Surrogate-model predictions

2H-tungsten(IV) selenide (No. 194), pair made of a Mo-on-W substitution and a Nb-on-W substitution (Mo_W–Nb_W) | ML-estimated DFT-HSE06 | complex binding energy for Mo_W× + Nb_W′ → (Mo_W-Nb_W)′ (energy released on pairing) -0.17 eV
rutile tin(IV) oxide (No. 136), pair made of a Br-on-O substitution and C at an interstitial site (Br_O–Cᵢ) | ML-predicted DFT-HSE06 (remark: shallow levels aren't counted) | (3+/+) charge transition level above the VBM 2.08 eV
4H-carborundum, pair made of a Sc-on-Si substitution and Na at an interstitial site (Sc_Si–Naᵢ) | ML-estimated DFT-HSE06 | complex binding energy for neutral pair from neutral constituents (energy released on pairing) 3.47 eV
zinc-blende gallium monophosphide (No. 216), pair made of a Ti-on-Ga substitution and Fe at an interstitial site (Ti_Ga–Feᵢ) | surrogate DFT-HSE06 (remark: shallow levels aren't counted) | (2+/+) charge transition level above the VBM 0.32 eV
beta-trisilicon tetranitride, pair made of a P-on-N substitution and a N vacancy (P_N–V_N) | surrogate DFT-HSE06 | complex binding energy for P_N× + V_N′′′ → (P_N-V_N)′′′ (energy released on pairing) 1.44 eV
HfSiO4 (I41/amd), W on Hf's site next to Zr on Si's site | surrogate DFT-HSE06 | complex binding energy for W_Hf′′′ + Zr_Si′′ → (W_Hf-Zr_Si)′′′′′ (energy released on pairing) 0.44 eV
zincite (zinc monoxide), pair made of an Ag-on-Zn substitution and Cl at an interstitial site (Ag_Zn–Clᵢ) | surrogate DFT-HSE06 | complex binding energy for Ag_Zn× + Clᵢ• → (Ag_Zn-Clᵢ)• (energy released on pairing) 0.49 eV
sapphire (aluminum(III) oxide), pair made of a B-on-Al substitution and a C-on-Al substitution (B_Al–C_Al) | ML-estimated DFT-HSE06 (remark: shallow levels aren't counted) | (3−/4−) charge transition level above the VBM 6.65 eV
HfZrO4 (Pc), As on O's site next to Fe on Hf's site, an ordered alloy | ML-estimated DFT-HSE06 (remark: shallow levels aren't counted) | (−/2−) charge transition level above the VBM 2.99 eV
cubic C (carbon) (No. 227), Znᵢ migration, diamond-cubic, net charge 0 | surrogate DFT-r2SCAN | migration barrier 1.24 eV
zinc-blende SiGe, pair made of a Fe-on-Si substitution and a Ge interstitial (Fe_Si–Geᵢ), an ordered alloy | ML-DFT-HSE06 | complex binding energy for Fermi energy at the valence band edge (energy released on pairing) 0.56 eV
CuAu-I ordered InGaAs₂, pair made of an Al-on-In substitution and a P-on-As substitution (Al_In–P_As), an ordered alloy | ML-predicted DFT-HSE06 | complex binding energy for Al_In× + P_As× → (Al_In-P_As)× (energy released on pairing) -0.05 eV